Machine-learning estimates, not calculations

estimated r2SCAN+rVV10 run on Fm-3m YSe(100) on Pm-3m MgAu(100) finished: ideal work of separation (W_sep) = 1.48 J m-2
estimated r2SCAN+rVV10 run on P63mc CdS(0001)B on R-3m Ba2NF(01-12) finished: ideal work of separation (W_sep) = 1.5 J m-2
estimated r2SCAN+rVV10 run on fcc Co(100)/LuPd(100) junction finished: ideal work of separation (W_sep) = 3.64 J m-2
estimated r2SCAN+rVV10 run on Pm-3m Ni3Ge(111) on Pm-3m YB6(111) finished: ideal work of separation (W_sep) = 2.68 J m-2
estimated r2SCAN+rVV10 run on film of Ba(110) on Ni2Si(101) (remark: this method has passed no lab check, and failed one on pairs that react) finished: separation work = 2.19 J m-2
estimated r2SCAN+rVV10 run on Fm-3m Ir(100) on I4/mmm Ca4Sb2O(001) (remark: this method failed a lab check: work of separation) finished: ideal work of separation (W_sep) = 2.13 J m-2
estimated r2SCAN+rVV10 run on Na3OCl(100)/Bi2Te3(0001) junction finished: ideal work of separation (W_sep) = 0.38 J m-2
estimated r2SCAN+rVV10 run on Rh(001) on Sb2O3(100) (valentinite structure) (remark: this method failed a lab check: a work of adhesion's change between two substrates) finished: separation work = 1.05 J m-2
estimated r2SCAN+rVV10 run on PrMg(110)/YScO3(001) junction (remark: this method failed a lab check: work of separation) finished: ideal work of separation (W_sep) = 1.78 J m-2
estimated r2SCAN+rVV10 run on Ga2AsP(100) [zincblende (110)]/Cu3NbSe4(100) junction finished: ideal work of separation (W_sep) = 0.6 J m-2
estimated r2SCAN+rVV10 run on film of AgMg(110) on YVO4(110) (remark: this method failed a lab check: a work of adhesion's change between two substrates) finished: separation work = 0.84 J m-2
estimated r2SCAN+rVV10 run on Ccce AuSn4(001) on P63/mmc Tl(10-11) finished: ideal work of separation (W_sep) = 0.92 J m-2
estimated r2SCAN+rVV10 run on Co2AlSi2(01-11)/LuMg(100) junction finished: ideal work of separation (W_sep) = 3.25 J m-2
estimated r2SCAN+rVV10 run on I41md NbP(001) on F-43m InSb(100) (remark: this method failed a lab check: work of separation) finished: ideal work of separation (W_sep) = 2.96 J m-2
estimated r2SCAN+rVV10 run on Ti8C5(01-15)/AlN(10-10) junction (remark: this method failed a lab check: work of separation) finished: ideal work of separation (W_sep) = 3.07 J m-2
estimated r2SCAN+rVV10 run on I-42m Cu2CdSnTe4(001) on Fm-3m NaCl(100) finished: ideal work of separation (W_sep) = 0.22 J m-2